C2H8NO3As in P2_12_12_1 by ML-r²SCAN+rVV10 → effective hole mass 7.1 m0
Sr19Ca6Zn7Pd7 in P21/m by ML-r2SCAN meta-GGA → incompressibility 23.3 GPa
Si–Y–O glass (27.9 at.% Si, 6.5 at.% Y and 65.6 at.% O) by ML-r²SCAN with HSE06's shift (remark: a learned potential made the glass; this method failed a lab check) → predicted Tauc bandgap Eg 6.67 eV
HfRe2 in P6_3/mmc, Re–Hf antisite pair, charge: 0 by ML-r2SCAN meta-GGA → defect formation energy E_form of a closely spaced antisite pair 3.13 eV
Ir3Au gate on Al2O3, with 7 O/nm² at the interface by ML-r2SCAN meta-GGA (remark: a learned potential made the glass) → unrelaxed work of separation 1.66 J m⁻²
La3Mg2Zn13GaFe3 in P4/mmm by ML-r2SCAN meta-GGA → formation energy per atom -0.18 eV per atom
face-centered cubic Al(110)/cubic NaF(100) Schottky contact by ML-r²SCAN+rVV10 with HSE06 band edges (remark: this method failed a lab check) → Schottky barrier Φn 2.12 eV
Ba0.5Sr0.5TiO3–KTa0.25Sb0.75O3 heterointerface, (001) orientation, at the in-plane lattice constant of KTaO3 by an ML model of a dielectric-dependent hybrid with spin–orbit coupling (remark: this method failed a lab check) → ΔEc (second layer relative to the first layer) -1.01 eV
AuMg8Pd2 in Immm by ML-r2SCAN meta-GGA → predicted band gap 0.00 eV
cubic Li2S(110) on top of cubic AlP(100) by ML-r²SCAN+rVV10 (remark: this method failed a lab check) → W_sep 1.08 J m⁻²
Al5Au2Pd24Sb6Zr in C2/m by ML-r2SCAN meta-GGA → formation energy per atom -0.57 eV per atom
Ca2GaNbO6 in R3 by ML-r2SCAN meta-GGA → shear modulus 67 GPa
cubic MgAg(110)/orthorhombic InGaN2(010) [wurtzite (10-10)] Schottky contact by ML-r²SCAN+rVV10 with HSE06 band edges (remark: this method failed a lab check) → Schottky barrier Φn 0.21 eV
ZnMgSe (Zn fraction 0.5)–GaPSb (Sb fraction 0.3125) heterointerface, (110) orientation, at the in-plane lattice constant of Ge by ML-HSE06 with spin–orbit coupling (remark: this method failed a lab check) → ΔEc (second layer relative to the first layer) 0.04 eV
Ca3Ga3Ge2O14Ta in P321, (10-10) face, from the bulk band edges by ML-r2SCAN meta-GGA → ionisation energy 8.06 eV
BaSnO3–SrZrO3 heterointerface, (001) orientation, at the in-plane lattice constant of SrZr0.5Hf0.5O3 by an ML model of a dielectric-dependent hybrid with spin–orbit coupling (remark: this method failed a lab check) → ΔEv (first layer relative to the second layer) -0.02 eV
AsRbSe3 in R-3c by ML-r2SCAN meta-GGA → incompressibility 13.5 GPa
F11FeZr2 in Ibam by ML-r²SCAN+U and HSE06 → static dielectric constant 10.0
CaGa2O24Sb2Ta6 in R-3, (0001) face by ML-r²SCAN+U → ionisation energy 7.40 eV
Ba3Sc2F12 in P4/mbm by ML-r2SCAN meta-GGA → shear modulus 29.7 GPa
Sr3(BO3)P in P63/mmc, Ni on B's site, in the growth that favours it most by ML-r²SCAN with HSE06 band edges (remark: further charges may be stable) → midgap formation energy 2.01 eV
AgCu2Hf9InPd2 in Cmcm by ML-r2SCAN meta-GGA → Drude plasma energy ħΩ_p 2.63 eV
Ga5La2Zn12 in R-3m by ML-r2SCAN meta-GGA → formation energy per atom -0.23 eV per atom
amorphous Al48Hf26Si26 oxynitride with 20% N by ML-r2SCAN meta-GGA (remark: a learned potential made the glass) → static k value 10.7
CaBi2NiO6 in P21/c by ML-r²SCAN+U → incompressibility 117 GPa
Hf0.6Ti0.4O2/SiGe by ML-r²SCAN with hybrid band edges (remark: a learned potential made the glass; this method failed a lab check) → electron barrier height 1.12 eV
amorphous Ho0.8Hf0.2O1.6 on monolayer WSe2 by ML-r²SCAN with hybrid band edges (remark: a learned potential made the glass; this method failed a lab check; 4f levels left out) → electron barrier height 2.55 eV
Hg4Na8Rb in I4/mmm, (001) face by ML-r²SCAN+rVV10 → surface energy 0.26 J m⁻²
Al0.5Ga0.5Sb/In0.8125Al0.1875As0.75Sb0.25 on InAs0.875P0.125(001) by ML-HSE06 with spin–orbit coupling (remark: this method failed a lab check) → ΔEc (second layer relative to the first layer) -1.00 eV
H20Ir16N6NiSe8 in P-1 by ML-r²SCAN+rVV10 → effective mass of electrons 1.64 m0
As2CaCdCs2 in P-4m2, (201) face, from the bulk band edges by ML-r²SCAN+rVV10 → ionisation energy 2.86 eV
PdIn2SiSe6 in P-1, (010) surface, from the bulk band edges by ML-r²SCAN+rVV10 → ionisation energy 5.81 eV